Within ML-r2SCAN+rVV10, ordered CaSe0.25S0.75 in Pm, #6 (for T = 300 K) is found to have a median mean free path of heat-carrying phonons of 23.7 nm. Within ML-r2SCAN+U, NiZnMg14O16 in P4/mmm, #123 (for T = 300 K) is found to have a median mean free path of heat-carrying phonons of 258 nm. NaPOS2 in Immm, #71 (for T = 300 K) was studied in ML-r2SCAN+rVV10, where its median mean free path of heat-carrying phonons equals 6.3 nm. Within ML-r2SCAN, SrZr4As6O24 in R-3, #148 (for T = 300 K) is found to have a median mean free path of heat-carrying phonons of 1.44 nm. MnK6S4 in P6_3mc, #186 (for T = 300 K) was studied in ML-r2SCAN+rVV10, where its median mean free path of heat-carrying phonons equals 25.2 nm. OsCo2LiO6 in P2_1/c, #14 (for T = 300 K) was studied in ML-r2SCAN, where its median mean free path of heat-carrying phonons equals 32.1 nm. Within ML-r2SCAN, PbB2F8 in C2/m, #12 (for T = 300 K) is found to have a median mean free path of heat-carrying phonons of 1.64 nm. Within ML-r2SCAN, MgBF5 in P-1 (at 300 K) is found to have a median mean free path of heat-carrying phonons of 5.0 nm.